Estimated by a model fitted to DFT

formula	theory	remark	ideal work of separation [J/m²]
LaZn$_{5}$(11$\bar{2}$1) on SrCaSi(100)	ML-r2SCAN+rVV10	this method failed a lab check: work of separation	1.42
4H-structured SiC(11$\bar{2}$0) covered by RuAl(110)	ML-r2SCAN+rVV10	this method failed its lab check	3.56
ZrTe(11$\bar{2}$0) on Sb$_{2}$Te(0001)	ML-r2SCAN+rVV10	-	0.91
NdPt$_{2}$(100) on SrHg(100)	ML-r2SCAN+rVV10	-	2.34